| crystal | symmetry | case | method | remark | result |
|---|---|---|---|---|---|
| Fe2Co3Al | Cmmm | - | ML-r2SCAN, from the Fermi surface | - | ⟨ω$_p$⟩ 5.50 eV |
| Al(100)/AlAs(110) Schottky contact | - | - | ML-r2SCAN+rVV10 with HSE06 band edges | this method failed a lab check | Φ$_{Bn}$ 0.78 eV |
| pyrochlore Nd$_2$Pt$_2$O$_7$ | - | - | ML-r2SCANh | - | ΔH$_f$ -2.14 eV atom⁻¹ |
| K$_2$Sr$_3$Br$_8$ | C2/m | - | ML-r2SCAN meta-GGA | - | bulk modulus B 14.1 GPa |
| palladium containing dissolved carbon at 500 kelvin | - | - | ML-r2SCAN meta-GGA | - | grain boundary segregation free energy -0.27 eV |
| Mg2Zn4Ga15Cu27 | C2/m | - | ML-r2SCAN meta-GGA | - | bulk modulus B 121 GPa |
| Cs$_2$Ge$_2$Be$_3$F$_{12}$ | P2$_1$3 | (100) surface | ML-r2SCAN meta-GGA | - | E$_{vac}$ − E$_{VBM}$ 6.91 eV |
| Cs$_3$Li$_3$Cd$_8$O$_{11}$ | P-3m1 | (10-10) surface, from the bulk band edges | ML-HSE06 hybrid DFT | - | E$_{vac}$ − E$_{VBM}$ 4.60 eV |
| NaK2RbBr4 | Cmcm | - | ML-r2SCAN+rVV10 | - | estimated energy band gap 4.74 eV |
| Ba$_6$Sn$_3$Te$_2$O$_{18}$ | Imm2 | - | ML-r2SCAN meta-GGA | - | G-modulus 76 GPa |
| AlZr$_7$O$_{16}$ | P1 | - | ML-MS2 | - | estimated energy band gap 0.13 eV |
| Ba$_4$GaBi | C2/c | - | ML-r2SCAN meta-GGA | - | unscreened plasma frequency 1.31 eV |
| PtNi$_2$Te$_4$ | P-1 | neutral nickel vacancy (VNi), Ni-rich conditions | ML-r2SCAN+rVV10 | - | defect formation enthalpy ΔH$_f$ 0.75 eV |
| Ni$_3$Fe$_2$TiO$_8$ | P2 | (10-1) surface, from the bulk band edges | ML-HSE06 hybrid DFT | - | E$_{vac}$ − E$_{VBM}$ 6.55 eV |
| PtTe$_2$/ML α-In$_2$Se$_3$ (tetrahedral In down) | - | - | ML-r2SCAN+rVV10 with HSE06 band edges | this method failed a lab check | Φ$_{Bn}$ 0.39 eV |
| BaTb$_2$S$_4$ | Pnma | - | ML-r2SCAN+rVV10 | without LO-TO splitting | top zone-centre optical mode 329 cm^-1 |
| Nd$_3$Sc$_3$Pt$_2$S$_3$ | R-3m | - | ML-r2SCAN+rVV10 | 4f levels left out | estimated energy band gap 0.00 eV |
| Sc3Ni7N4 | C2/m | - | ML-r2SCAN meta-GGA | - | unscreened plasma frequency 2.24 eV |
| a-SiO$_2$/a-HfO$_2$ interface with Gd–B oxide interlayer (cation ratio 75:25) | - | - | ML-r2SCAN meta-GGA | a learned potential made the glass; this method failed a lab check; the HfO2 is largely crystalline | ΔV$_{th}$ -0.365 V |
| two-layer Ca(OLi)$_2$ | - | - | ML-r2SCAN+rVV10 | this method failed a lab check | W$_{sep}$ 0.380 J/m^2 |
| FeAlZrO5 | C2/m | - | ML-r2SCAN+U | - | bulk modulus B 179 GPa |
| TiGa$_3$/InP(110) interface | - | - | ML-r2SCAN with HSE06 band edges | this method failed a lab check | Φ$_{Bn}$ 0.28 eV |
| calcium metatantalate (CaTa$_2$O$_6$) | Amm2 | (102) surface, from the bulk band edges | ML-HSE06 hybrid DFT | - | E$_{vac}$ − E$_{VBM}$ 7.61 eV |
| CuCd$_2$GaTe$_4$ | I-4 | copper vacancy (VCu) | ML-r2SCAN+rVV10 with HSE06 band edges | further charges may be stable | charge-state transition level (0/−) referenced to the VBM 0.03 eV |